Estimates for ideal, clean interfaces

## film of trigonal Pr2O2S(01-11) on tetragonal Sr3Ti2O7(001)
estimated r2SCAN+rVV10 results
work of separation: 0.96 J/m²

## film of hexagonal MgB2(10-11) on ε-ZnO2H2(010)
estimated r2SCAN+rVV10 results
remark: this method failed a lab check: work of separation
work of separation: 1.64 J/m²

## film of cubic BAs(100) on rock-salt CdO(100)
estimated r2SCAN+rVV10 results
work of separation: 2.64 J/m²

## Rh(001) on LiAlO2(100) (γ-LiAlO2 structure)
estimated r2SCAN+rVV10 results
remark: this method failed a lab check: a work of adhesion's change between two substrates
work of separation: 0.94 J/m²

## film of cubic FeNi3(110) on fcc Cu(100)
estimated r2SCAN+rVV10 results
work of separation: 4.01 J/m²

## film of cuprite Cu2O(111) on trigonal MgO2H2(0001)
estimated r2SCAN+rVV10 results
work of separation: 0.42 J/m²

## film of cubic RuAl(100) on cubic Rb2SnCl6(111)
estimated r2SCAN+rVV10 results
remark: this method failed a lab check: work of separation
work of separation: 1.41 J/m²

## film of cubic Ti2C(100) on β′-TaRu(101)
estimated r2SCAN+rVV10 results
work of separation: 4.02 J/m²

## Ti(0001) bonded to Sr-terminated orthorhombic perovskite-type SrSnO3(010)
estimated r2SCAN+rVV10 results
remark: this method failed a lab check: a work of adhesion's change between two substrates
work of separation: 1.84 J/m²

## film of orthorhombic Ta5B6(010) on orthorhombic Co2Si(100)
estimated r2SCAN+rVV10 results
work of separation: 5.85 J/m²

## film of hexagonal MnAs(10-11) on trigonal CaCd2As2(0001)
estimated r2SCAN+rVV10 results
remark: this method failed a lab check: work of separation
work of separation: 1.02 J/m²

## film of tetragonal TaP(103) on C15 MgCu2(110)
estimated r2SCAN+rVV10 results
work of separation: 2.48 J/m²

## film of cubic SrTiO3(100) on trigonal MgBe2N2(10-11)
estimated r2SCAN+rVV10 results
work of separation: 1.04 J/m²

## film of cubic HfRu(111) on rhombohedral Al2O3(0001)
estimated r2SCAN+rVV10 results
remark: this method failed a lab check: work of separation
work of separation: 3.45 J/m²

## film of hexagonal Hf2S(0001) on hexagonal NiSb(10-10)
estimated r2SCAN+rVV10 results
work of separation: 2.95 J/m²

## film of β-ZrMo2O8(001) on cubic Ge(110)
estimated r2SCAN+rVV10 results
work of separation: 0.93 J/m²

## film of α-V2C(110) on tetragonal Ca2ZnN2(001)
estimated r2SCAN+rVV10 results
remark: this method failed a lab check: work of separation
work of separation: 2.45 J/m²

## Fd-3m LaRu2(111) on Pm-3m ScRh3(110)
estimated r2SCAN+rVV10 results
work of separation: 3.43 J/m²

## film of β′-TaRu(111) on rhombohedral MoB2(10-14)
estimated r2SCAN+rVV10 results
work of separation: 4.24 J/m²

## film of hexagonal YGa2(10-11) on rhombohedral SrCN2(01-12)
estimated r2SCAN+rVV10 results
remark: this method failed a lab check: work of separation
work of separation: 0.83 J/m²

## film of hexagonal NbB2(11-20) on orthorhombic BaPd(010)
estimated r2SCAN+rVV10 results
work of separation: 1.73 J/m²

## film of cubic MgAu(110) on tetragonal Ta3B2(100)
estimated r2SCAN+rVV10 results
work of separation: 2.79 J/m²

## film of orthorhombic IrGe(011) on tetragonal Ga2Te5(100)
estimated r2SCAN+rVV10 results
remark: this method failed a lab check: work of separation
work of separation: 0.83 J/m²

## Fm-3m Co2FeAl(111) on P-3m1 ZrSe2(0001)
estimated r2SCAN+rVV10 results
remark: this method failed a lab check: work of separation
work of separation: 1.81 J/m²

## film of tetragonal Ni2B(110) on rhombohedral Al2O3(0001)
estimated r2SCAN+rVV10 results
remark: this method failed a lab check: work of separation
work of separation: 1.69 J/m²

## film of palmierite-type Sr3V2O8(01-12) on cubic AlP(110)
estimated r2SCAN+rVV10 results
work of separation: 1.52 J/m²

## film of cubic FeNi3(111) on rhombohedral LiPb(10-11)
estimated r2SCAN+rVV10 results
work of separation: 2.07 J/m²

## Rh(111) bonded to Re-terminated rhenium diboride-type ReB2(0001)
estimated r2SCAN+rVV10 results
remark: this method has passed no lab check, and failed one on pairs that react
work of separation: 5.39 J/m²

## Pm-3m Ti3AlC(100) on P63/mmc NiSb(10-11)
estimated r2SCAN+rVV10 results
work of separation: 3.34 J/m²

## film of antifluorite Ir2P(100) on orthorhombic YF3(111)
estimated r2SCAN+rVV10 results
remark: this method failed a lab check: work of separation
work of separation: 0.66 J/m²

## film of tetragonal PbTiO3(210) on cubic CdSe(100)
estimated r2SCAN+rVV10 results
work of separation: 0.76 J/m²

## film of orthorhombic CoGe2(110) on orthorhombic PtGe2(010)
estimated r2SCAN+rVV10 results
work of separation: 2.38 J/m²